Estimates for ideal, clean interfaces

{"compound": "Hf (0001) (P6₃/mmc)/Rh (110) (Fm-3m)", "method": "surrogate r2SCAN+rVV10", "work of separation [J m⁻²]": 6.28}
{"compound": "I4/mcm Ni2B(101) on P-3m1 La2O2S(01-11)", "method": "surrogate r2SCAN+rVV10", "remark": "this method failed a lab check: work of separation", "work of separation [J m⁻²]": 1.8}
{"compound": "NiAl (110) (Pm-3m)/LiBr (100) (Fm-3m)", "method": "surrogate r2SCAN+rVV10", "remark": "this method failed a lab check: work of separation", "work of separation [J m⁻²]": 0.28}
{"compound": "AgMg (110)/ZnTiO₃ (10−14) interface", "method": "surrogate r2SCAN+rVV10", "remark": "this method failed a lab check: a work of adhesion's change between two substrates", "work of separation [J m⁻²]": 1.11}
{"compound": "NbPd₃ (101) (I4/mmm)/Sn (110) (I4₁/amd)", "method": "surrogate r2SCAN+rVV10", "work of separation [J m⁻²]": 3.19}
{"compound": "InS (101) (Pnnm)/Bi₂S₃ (100) (Pnma)", "method": "surrogate r2SCAN+rVV10", "work of separation [J m⁻²]": 0.35}
{"compound": "Fm-3m Rh(100) on Pnma LaRhO3(110)", "method": "surrogate r2SCAN+rVV10", "remark": "this method failed a lab check: work of separation", "work of separation [J m⁻²]": 2.4}
{"compound": "Mo₃B₂ (201) (P4/mbm)/ThOTe (001) (P4/nmm)", "method": "surrogate r2SCAN+rVV10", "remark": "this method failed a lab check: work of separation", "work of separation [J m⁻²]": 0.92}
{"compound": "Cmcm BaPd(111) on Im-3 CoSb3(110)", "method": "surrogate r2SCAN+rVV10", "remark": "this method failed a lab check: work of separation", "work of separation [J m⁻²]": 1.57}
{"compound": "ScPO₄ (110) (I4₁/amd)/BaSnO₃ (100) (Pm-3m)", "method": "surrogate r2SCAN+rVV10", "work of separation [J m⁻²]": 0.99}
{"compound": "Y₃Ge₄ (001) (Cmcm)/Co₂B (101) (I4/mcm)", "method": "surrogate r2SCAN+rVV10", "work of separation [J m⁻²]": 3.21}
{"compound": "P4/mmm TiAl(001) on Fm-3m TiN(100)", "method": "surrogate r2SCAN+rVV10", "work of separation [J m⁻²]": 2.89}
{"compound": "P-62m TaN(10-10) on Cmcm HfSi2(010)", "method": "surrogate r2SCAN+rVV10", "work of separation [J m⁻²]": 3.68}
{"compound": "Fm-3m HfC(100) on Pm-3m NbRh3(110)", "method": "surrogate r2SCAN+rVV10", "work of separation [J m⁻²]": 3.19}
{"compound": "Im-3m Nb(110) on P6322 Ni3N(0001)", "method": "surrogate r2SCAN+rVV10", "work of separation [J m⁻²]": 5.68}
{"compound": "InN (11-20) (P6₃mc)/Ca₄P₂O (101) (I4/mmm)", "method": "surrogate r2SCAN+rVV10", "work of separation [J m⁻²]": 1.64}